ML-r2SCAN+rVV10 predicts that Be$_8$Cd$_2$PbS$_{11}$ (Pc, monoclinic) (temperature: 300) has an isotopically pure average lattice thermal conductivity at 300 K (r2SCAN, BTE) of 4 W/(m·K).
ML-r²SCAN predicts that MgInGaTe$_4$ (I$\bar{4}$, tetragonal) (temperature: 300) has an isotopically pure average lattice thermal conductivity at 300 K (r2SCAN, BTE) of 4 W/(m·K).
ML-r2SCAN+U gives BiCrSeO$_6$ (Pbam, orthorhombic) (absolute temperature 300 K) a k$_L$ (no isotope scattering) of 5 W/(m·K).
ML-r2SCAN+U gives C12H34Cl2N2O2 (P-1) (at 300 K) a k$_L$ (no isotope scattering) of 1.6 W/(m·K).
ML-r2SCAN+U gives VMnTi(PO$_4$)$_3$ (Cc, monoclinic) (absolute temperature 300 K) a k$_L$ (no isotope scattering) of 2.1 W/(m·K).
ML-r²SCAN gives Ca$_3$Zr$_2$Ti$_4$B$_2$H$_4$O$_{20}$ (P$\bar{1}$, triclinic) (absolute temperature 300 K) a k$_L$ (no isotope scattering) of 3.1 W/(m·K).
ML-r²SCAN predicts that ZnGa$_2$TeO$_6$ (C2/c, monoclinic) (absolute temperature 300 K) has a k$_L$ (no isotope scattering) of 5 W/(m·K).
ML-r2SCAN+rVV10 gives Ba$_4$Po$_3$Se (Cmmm, orthorhombic) (absolute temperature 300 K) a k$_L$ (no isotope scattering) of 3 W/(m·K).
ML-r²SCAN gives Sc$_2$SiO$_5$ (I4$_1$/amd, tetragonal) an isotopically pure average lattice thermal conductivity at 300 K (r2SCAN, BTE) of 10 W/(m·K).
ML-r²SCAN gives MgTm$_2$Se$_4$ (I4$_1$/acd, tetragonal) (absolute temperature 300 K) a k$_L$ (no isotope scattering) of 4 W/(m·K).
ML-r²SCAN predicts that Ag2In2Te3S (Cm) (at 300 K) has a k$_L$ (no isotope scattering) of 1.0 W/(m·K).
ML-r2SCAN+rVV10 predicts that Lu$_3$Ga$_3$B$_2$Se$_9$S$_2$ (R3m, rhombohedral) (absolute temperature 300 K) has a k$_L$ (no isotope scattering) of 4 W/(m·K).